Neural-network predictions (not calculations)

compound  functional  remark  valence band offset ΔE_v (positive if lower in the second layer) [eV]
Cd₀.₇₅Zn₀.₂₅Se/In₀.₈₁₂₅Ga₀.₁₈₇₅As₀.₄₃₇₅P₀.₅₆₂₅ heterostructure grown on GaAs(001)  ML-HSE06 + SOC  this method failed a lab check  -0.6
Ga₀.₇₅In₀.₂₅As/InP₀.₆₈₇₅As₀.₃₁₂₅ heterostructure grown on GaAs(001)  ML-HSE06 + SOC  this method failed a lab check  0.2
Ge₀.₃₁₂₅Si₀.₆₈₇₅/Ge₀.₀₃₁₂₅Si₀.₉₆₈₇₅ heterostructure grown on Si(110)  ML-HSE06 + SOC  this method failed a lab check  0.3
Ga₀.₂₅Al₀.₇₅Sb/GaSb₀.₈₁₂₅P₀.₁₈₇₅ heterostructure grown on In₀.₈₇₅Al₀.₁₂₅As(001)  ML-HSE06 + SOC  this method failed a lab check  -0.2
Ga₀.₁₈₇₅In₀.₈₁₂₅As/In₀.₁₂₅Al₀.₈₇₅As₀.₁₂₅Sb₀.₈₇₅ heterostructure grown on GaSb(110)  ML-HSE06 + SOC  this method failed a lab check  -0.2
Ga₀.₆₂₅In₀.₃₇₅As/In₀.₂₅Al₀.₇₅As₀.₈₇₅Sb₀.₁₂₅ heterostructure grown on InP(110)  ML-HSE06 + SOC  this method failed a lab check  0.2
In0.5625Ga0.4375As0.8125P0.1875/In0.625Al0.375As on InP(001)  ML-HSE06 + SOC  this method failed a lab check  0.1
Ge₀.₀₉₃₇₅Si₀.₉₀₆₂₅/Al₀.₈₁₂₅Ga₀.₁₈₇₅As₀.₈₇₅P₀.₁₂₅ heterostructure grown on Ge(001)  ML-HSE06 + SOC  this method failed a lab check  0.4